Estimated by a model fitted to DFT

F-43m GaAs(110) on P-4m2 AlInAs2(100) [zincblende (110)] by ML-predicted r2SCAN+rVV10 -> ideal work of separation 1.8 J/m2
P4/mmm NbIr(101) on Pm-3m YPt3(111) by ML-predicted r2SCAN+rVV10 -> ideal work of separation 4.6 J/m2
LaBi(100)/SiO₂(100) (I4̄2d) interface by ML-predicted r2SCAN+rVV10 (remark: this method failed a lab check: work of separation) -> ideal work of separation 1.7 J/m2
Ta(110)/NiS(022̄1) interface by ML-predicted r2SCAN+rVV10 -> ideal work of separation 4.3 J/m2